ML-r2SCAN+rVV10 and r2SCAN predicts that C5H8LiNO4 (P1) has a highest longitudinal piezoelectric constant e of 0.2 C/m².